copper iridium telluride (CuIrTe₃) (R3̄m, rhombohedral) | ML-r2SCAN+rVV10 | colour CIELAB (L*) 73.3
In₁₆Fe₃P₁₂Se (P3̄1m, trigonal) | ML-r2SCAN+rVV10 | colour CIELAB (L*) 71.4
Y2RuMg (P4/mmm) | ML-r2SCAN | colour CIELAB (L*) 76.1
gold copper telluride (AuCuTe₄) (P2/m, monoclinic) | ML-r2SCAN+rVV10 | colour CIELAB (L*) 83.0
Mn₂Pt₉Al intermetallic (Pmm2, orthorhombic) | ML-r2SCAN | colour CIELAB (L*) 82.4
Ca9FeCo3Pd3Pt24 (P4/mmm) | ML-r2SCAN | colour CIELAB (L*) 82.3
HoScCoCu intermetallic (F4̄3m, cubic) | ML-r2SCAN | colour CIELAB (L*) 74.4
Zr₈Co₂SiSb₂Rh₉ (Pm, monoclinic) | ML-r2SCAN | colour CIELAB (L*) 76.1
thorium rhodium oxide (Th₉Rh₄O₃) (P6₃/mmc, hexagonal) | ML-r2SCAN | colour CIELAB (L*) 80.7
tin titanium telluride (SnTiTe₂) (P6̄m2, hexagonal) | ML-r2SCAN+rVV10 | colour CIELAB (L*) 72.7
La₃Ru₂Al intermetallic (Cmmm, orthorhombic) | ML-r2SCAN | colour CIELAB (L*) 80.0
nickel tin antimonide (NiSn₂Sb) (I4̄2d, tetragonal) | ML-r2SCAN+rVV10 | colour CIELAB (L*) 82.4
titanium ruthenium carbide (Ti₈RuC₄) (C2/m, monoclinic) | ML-r2SCAN | colour CIELAB (L*) 73.4
Mg6Ni2In (Immm) | ML-r2SCAN | colour CIELAB (L*) 86.6
LaMg4Bi2 (P42/mnm) | ML-r2SCAN | colour CIELAB (L*) 77.6
scandium zinc germanide (Sc₃Zn₂Ge₄) (C2/m, monoclinic) | ML-r2SCAN | colour CIELAB (L*) 77.8